Estimates, from a fitted model

Columns: ML-estimated Debye temperature [kelvin]; ML-estimated incompressibility [GPa]; ML-estimated modulus of rigidity [gigapascals]
Zr3N15Ge4: 684 230 130
CsCrPHO5: 370 51 33
VMo6O20: 375 43.7 31
Sc4Te16Pd3: 180 36.7 18
CsAlSi: 243 26.9 19
Nb0.9Hf0.1: 243 164 34
RbBaAs0.96Sb0.04: 152 23.0 10
Ni3Bi14: 117 42.0 13
Ni0.42Co0.58S2: 439 92 56
EuNaBi: 170 28.0 19
TaOCl3: 177 19.6 11
As0.08P0.92: 305 26.3 22
BaPt2P2: 249 89 42
Nb0.71Zr0.29: 215 140 25
CaInNO4: 364 74 30
Hf4Rh2O: 181 186 48
LaEr2P2: 262 77 40
In3Cu: 190 56 19
EuGdAuS3 [Cmcm]: 215 60 28
Al0.99Pd0.01F2.62O0.49H0.49: 599 68 57
LuAgPd4: 261 147 53
Eu7Ir3: 143 36.2 17
Ba0.85Ir4P0.2As11.8: 304 136 71
K2Hg2S3O12 [P2_12_12_1]: 244 35.7 16
Sm2ScAl6: 424 84 58
SrAg2GeSe2O2: 212 52 21
CsO2Zn2 [I4/mmm]: 255 51 25
AsGaSb [F-43m]: 256 55 33
TiSc2: 364 67 33
RbAu2: 146 52 18
HoSbPt: 262 125 58
ErMn6Si6: 639 164 120